Sr3ZnO4 [P4_122, No. 91], absolute temperature 300 K | ML-r2SCAN meta-GGA | kL (no isotope scattering) 2.31 W/m·K
MgTi2Si2 [P4/mbm] | ML-r2SCAN meta-GGA | formation energy per atom -0.53 eV atom⁻¹